{"formula": "melt-quenched amorphous Hf43H57 (1.951 g/cm3)", "xc": "ML-r²SCAN+rVV10", "remark": "a learned potential made the glass", "modulus of elasticity [GPa]": 126}
{"formula": "amorphous Si63Ni37 oxynitride with 45% N", "xc": "ML-r²SCAN+rVV10", "remark": "a learned potential made the glass", "modulus of elasticity [GPa]": 132}
{"formula": "amorphous Al82C18 at 2.475 g/cm³", "xc": "ML-r²SCAN+rVV10", "remark": "a learned potential made the glass", "modulus of elasticity [GPa]": 136}
{"formula": "melt-quenched amorphous Ga7Ge23Sb7S63", "xc": "ML-r²SCAN+rVV10", "remark": "a learned potential made the glass", "modulus of elasticity [GPa]": 22}
{"formula": "melt-quenched amorphous W68B21N11", "xc": "ML-DFT (r2SCAN)", "remark": "a learned potential made the glass; the modulus is about 15% above a fully relaxed glass's", "modulus of elasticity [GPa]": 265}
{"formula": "amorphous Si31S9Ge5Se55", "xc": "ML-r²SCAN+rVV10", "remark": "a learned potential made the glass", "modulus of elasticity [GPa]": 15}
{"formula": "melt-quenched amorphous 53ZrO2·47WO3", "xc": "ML-r²SCAN+rVV10", "remark": "a learned potential made the glass", "modulus of elasticity [GPa]": 68}
{"formula": "melt-quenched amorphous 43.9In2O3·31.7TiO2·15.8SiO2·8.6GeO2", "xc": "ML-r²SCAN+rVV10", "remark": "a learned potential made the glass", "modulus of elasticity [GPa]": 104}
{"formula": "amorphous Mo43Hf38Mg19 oxide", "xc": "ML-r²SCAN+rVV10", "remark": "a learned potential made the glass", "modulus of elasticity [GPa]": 82}
{"formula": "melt-quenched amorphous 53.8Ta2O5·46.2PbO", "xc": "ML-r²SCAN+rVV10", "remark": "a learned potential made the glass", "modulus of elasticity [GPa]": 61}
{"formula": "amorphous Li40Hf37Al23 oxide", "xc": "ML-r²SCAN+rVV10", "remark": "a learned potential made the glass", "modulus of elasticity [GPa]": 119}
{"formula": "amorphous Si17Bi8Se75", "xc": "ML-r²SCAN+rVV10", "remark": "a learned potential made the glass", "modulus of elasticity [GPa]": 13}
{"formula": "a-Ni67Ga11P22", "xc": "ML-DFT (r2SCAN)", "remark": "a learned potential made the glass; the modulus is about 15% above a fully relaxed glass's", "modulus of elasticity [GPa]": 118}
{"formula": "melt-quenched amorphous Si0.6Zr0.2Y0.2O1.527N0.249", "xc": "ML-r²SCAN+rVV10", "remark": "a learned potential made the glass", "modulus of elasticity [GPa]": 101}
{"formula": "amorphous Zr52N34C14 at 2.466 g/cm³", "xc": "ML-r²SCAN+rVV10", "remark": "a learned potential made the glass", "modulus of elasticity [GPa]": 190}
{"formula": "melt-quenched amorphous 44.3MgO·20.3B2O3·29.1ZrO2·6.3Ta2O5", "xc": "ML-r²SCAN+rVV10", "remark": "a learned potential made the glass", "modulus of elasticity [GPa]": 106}
{"formula": "melt-quenched amorphous Co80Ta11H9", "xc": "ML-DFT (r2SCAN)", "remark": "a learned potential made the glass; the modulus is about 15% above a fully relaxed glass's", "modulus of elasticity [GPa]": 158}
{"formula": "melt-quenched amorphous 72.5HfO2·9.9La2O3·17.6BaO", "xc": "ML-r²SCAN+rVV10", "remark": "a learned potential made the glass", "modulus of elasticity [GPa]": 100}
{"formula": "amorphous S52Nb43Ti5 oxide", "xc": "ML-r²SCAN+rVV10", "remark": "a learned potential made the glass", "modulus of elasticity [GPa]": 53}
{"formula": "melt-quenched amorphous 59.1PbO·25.8La2O3·15.1TeO2", "xc": "ML-r²SCAN+rVV10", "remark": "a learned potential made the glass", "modulus of elasticity [GPa]": 41}
{"formula": "amorphous W32Si59H9 at 2.418 g/cm³", "xc": "ML-r²SCAN+rVV10", "remark": "a learned potential made the glass", "modulus of elasticity [GPa]": 177}
{"formula": "amorphous Sc44Zr41Hf15 oxide", "xc": "ML-r²SCAN+rVV10", "remark": "a learned potential made the glass", "modulus of elasticity [GPa]": 142}
{"formula": "melt-quenched amorphous 62TeO2·31TiO2·7Nb2O5", "xc": "ML-r²SCAN+rVV10", "remark": "a learned potential made the glass", "modulus of elasticity [GPa]": 60}
{"formula": "amorphous Co41Se50S9", "xc": "ML-r²SCAN+rVV10", "remark": "a learned potential made the glass", "modulus of elasticity [GPa]": 43}
{"formula": "melt-quenched amorphous 76.9HfO2·7.1Sc2O3·13.2SiO2·2.7Al2O3", "xc": "ML-r²SCAN+rVV10", "remark": "a learned potential made the glass", "modulus of elasticity [GPa]": 138}
{"formula": "amorphous Nb60Ni36Y4 oxide", "xc": "ML-r²SCAN+rVV10", "remark": "a learned potential made the glass", "modulus of elasticity [GPa]": 83}
{"formula": "a-Co44Ti23B33", "xc": "ML-DFT (r2SCAN)", "remark": "a learned potential made the glass; the modulus is about 15% above a fully relaxed glass's", "modulus of elasticity [GPa]": 212}
{"formula": "a-Fe93Ta7", "xc": "ML-DFT (r2SCAN)", "remark": "a learned potential made the glass; the modulus is about 15% above a fully relaxed glass's", "modulus of elasticity [GPa]": 150}
{"formula": "melt-quenched amorphous Si49Te6Se45", "xc": "ML-r²SCAN+rVV10", "remark": "a learned potential made the glass", "modulus of elasticity [GPa]": 28}
{"formula": "melt-quenched amorphous 37.9Ta2O5·62.1WO3", "xc": "ML-r²SCAN+rVV10", "remark": "a learned potential made the glass", "modulus of elasticity [GPa]": 58}
{"formula": "melt-quenched amorphous Nb20Ta7B73", "xc": "ML-DFT (r2SCAN)", "remark": "a learned potential made the glass; the modulus is about 15% above a fully relaxed glass's", "modulus of elasticity [GPa]": 275}
{"formula": "amorphous Ti66Sc30Y4 oxide", "xc": "ML-r²SCAN+rVV10", "remark": "a learned potential made the glass", "modulus of elasticity [GPa]": 128}